Learned estimates of DFT results for possibly hypothetical materials (not simulated directly).

When aluminum monosulfide in R3m, rhombohedral is calculated with ML-r2SCAN+rVV10, the effective mass of holes is 0.67 m₀.
When Ra2HCl2F in P-4m2, tetragonal is calculated with ML-r2SCAN+rVV10, the effective mass of holes is 4.7 m₀.
We ran ML-r2SCAN+rVV10 on CsRbSnS3 in P-1 and found that its effective mass of holes is 4.0 m₀.
We ran ML-r2SCAN+U+rVV10 on La6H10CoO6 in C2/c, monoclinic and found that its effective mass of holes is 5.3 m₀.
When Mg2IrH7 in R-3m is calculated with ML-r2SCAN, the effective mass of holes is 1.80 m₀.
We ran ML-HSE06 with spin-orbit coupling where it matters, averaged at 300 K, over all directions on LaCuTeS in P21/c (carriers: both) and found that its average effective mass of holes with the HSE06 hybrid functional is 0.44 m₀.
When La2SiBr2 in R-3m, rhombohedral is calculated with ML-r2SCAN+rVV10, the effective mass of holes is 1.83 m₀.
When Ni3Fe6Ga3Sc3O20 in P-1, triclinic is calculated with ML-r2SCAN+U, the effective mass of holes is 16.8 m₀.